# Values estimated by a neural network for real and hypothetical materials

compound; symmetry; theory; result
CuRh2Ge3; Cmmm, #65; ML-DFT (r2SCAN); predicted bandgap 0.0 eV
Ca2N contact to ZnO (10-10); -; ML-DFT (r2SCAN); interface energy E_int -2.5 J m⁻²